At the ML-HSE06 hybrid DFT level, a (100)-oriented surface of Zn₄OSe₃ (P4̄3m) (from the bulk band edges) shows a VBM depth below vacuum of 5.88 eV.

At the ML-HSE06 hybrid DFT level, a (101)-oriented surface of TiLi₂Rb₂Se₄ (P4₂/mcm) (from the bulk band edges) shows a VBM depth below vacuum of 5.05 eV.

At the ML-HSE06 hybrid DFT level, a (100)-oriented surface of ScLa₂SbS₆ (P2₁/c) (from the bulk band edges) shows a VBM depth below vacuum of 5.46 eV.

At the ML-r2SCAN+rVV10 level, a (120)-oriented surface of BrO₂F (P2₁2₁2₁) (from the bulk band edges) shows a VBM depth below vacuum of 8.28 eV.

At the ML-HSE06 hybrid DFT level, a (001)-oriented surface of strontium metaniobate (SrNb₂O₆) (Pbam) (from the bulk band edges) shows a VBM depth below vacuum of 7.24 eV.

According to ML-HSE06 hybrid DFT, a (011̄5)-oriented surface of GaY₃N₄ (R3̄m) (from the bulk band edges) has a VBM depth below vacuum of 3.68 eV.

At the ML-r2SCAN+U level, a (210)-oriented surface of SAg₂O₅ (Pnma) (from the bulk band edges) shows a VBM depth below vacuum of 6.92 eV.

According to ML-HSE06 hybrid DFT, a (001)-oriented surface of aragonite-type lanthanum orthoborate (from the bulk band edges) has a VBM depth below vacuum of 6.06 eV.

At the ML-r2SCAN meta-GGA level, a (101̄1)-oriented surface of yttrium monoaluminate (YAlO₃) (R3̄) (from the bulk band edges) shows a VBM depth below vacuum of 6.56 eV.

According to ML-r2SCAN+U, a (131)-oriented surface of CoBa₅O₆ (C2/m) (from the bulk band edges) has a VBM depth below vacuum of 3.12 eV.

According to ML-r2SCAN+U, the (102) surface of Rb3UCl6 (I-4) (from the bulk band edges) has a VBM depth below vacuum of 3.72 eV.

At the ML-HSE06 hybrid DFT level, a (001)-oriented surface of calcium magnesium silicide (CaMgSi) (Pnma) (from the bulk band edges) shows a VBM depth below vacuum of 2.44 eV.